Surrogate-model predictions

Calculations on Pnma SrRuO3(010) on P4/nmm InBi(001) with surrogate r2SCAN+rVV10 yield a separation work of 0.82 J/m2.
Calculations on the trigonal SiTe2(0001)/β-KBiS2(10-14) interface with surrogate r2SCAN+rVV10 (remark: this method failed a lab check: work of separation) yield a separation work of 0.32 J/m2.
With surrogate r2SCAN+rVV10, we obtain for Fm-3m Pd(100) on Fd-3m ZnRh2O4(100) (remark: this method failed a lab check: work of separation) a separation work of 2.14 J/m2.
Calculations on the tetragonal AgYTe2(101)/trigonal Li2CeP2(0001) interface with surrogate r2SCAN+rVV10 yield a separation work of 0.48 J/m2.
With surrogate r2SCAN+rVV10, we obtain for the tetragonal HfH2(101)/tetragonal Ta2B(211) interface a separation work of 3.22 J/m2.
With surrogate r2SCAN+rVV10, we obtain for the rhombohedral Ti2O3(0001)/β-Ta2N(0001) interface a separation work of 3.51 J/m2.
With surrogate r2SCAN+rVV10, we obtain for the orthorhombic RuB2(110)/orthorhombic Sr2Sn(001) interface (remark: this method failed a lab check: work of separation) a separation work of 1.86 J/m2.
With surrogate r2SCAN+rVV10, we obtain for the hexagonal Be(0001)/cubic Li3Sb(111) interface (remark: this method failed a lab check: work of separation) a separation work of 1.05 J/m2.
Calculations on the orthorhombic SrSn(010)/α-Ga(001) interface with surrogate r2SCAN+rVV10 yield a separation work of 1.11 J/m2.
Calculations on the CsCl-type TbZn(110)/rhombohedral B6P(10-11) interface with surrogate r2SCAN+rVV10 (remark: this method failed a lab check: work of separation) yield a separation work of 3.29 J/m2.
Calculations on the D022 NbGa3(001)/rhombohedral InF3(10-14) interface with surrogate r2SCAN+rVV10 (remark: this method failed a lab check: work of separation) yield a separation work of 1.66 J/m2.
With surrogate r2SCAN+rVV10, we obtain for the cubic FeNi3(100)/orthorhombic BaCeO3(001) interface (remark: this method failed a lab check: work of separation) a separation work of 1.96 J/m2.
Calculations on the L12 NbIr3(100)/rhombohedral MoB2(10-14) interface with surrogate r2SCAN+rVV10 yield a separation work of 4.55 J/m2.
Calculations on the tetragonal Hf3Ge2(110)/cubic CdS(110) interface with surrogate r2SCAN+rVV10 (remark: this method failed a lab check: work of separation) yield a separation work of 2.2 J/m2.
Calculations on P-3m1 ZrTe2(0001) on Pnma Pt2Ge3(100) with surrogate r2SCAN+rVV10 yield a separation work of 0.99 J/m2.
Calculations on Zn(0001) deposited on Pd2Si(10−11) with surrogate r2SCAN+rVV10 (remark: this method has passed no lab check, and failed one on pairs that react) yield an ideal work of separation (W_sep) of 2.13 J/m2.
Calculations on Pb(111) on Ta-ended Ta2N(0001) (ε-Fe2N structure) with surrogate r2SCAN+rVV10 (remark: this method has passed no lab check, and failed one on pairs that react) yield an ideal work of separation (W_sep) of 2.71 J/m2.
Calculations on the C15 HfMo2(110)/tetragonal Sn(101) interface with surrogate r2SCAN+rVV10 yield a separation work of 3.42 J/m2.
Calculations on Re(0001) deposited on W2B(101) with surrogate r2SCAN+rVV10 (remark: this method has passed no lab check, and failed one on pairs that react) yield an ideal work of separation (W_sep) of 5.49 J/m2.
Calculations on the rhombohedral SrSn2As2(0001)/hexagonal Be(0001) interface with surrogate r2SCAN+rVV10 yield a separation work of 0.75 J/m2.
Calculations on the trigonal Sc2C(0001)/cubic ZnAl2O4(111) interface with surrogate r2SCAN+rVV10 (remark: this method failed a lab check: work of separation) yield a separation work of 2.92 J/m2.
With surrogate r2SCAN+rVV10, we obtain for the cubic LaMg2(110)/cubic RbMnF3(100) interface (remark: this method failed a lab check: work of separation) a separation work of 1.99 J/m2.
With surrogate r2SCAN+rVV10, we obtain for the orthorhombic Rh2S3(100)/monoclinic Ga2O3(100) interface a separation work of 0.53 J/m2.
Calculations on P-3m1 Pr2O2Se(01-11) on P-3m1 SrZn2P2(10-11) with surrogate r2SCAN+rVV10 yield a separation work of 1.09 J/m2.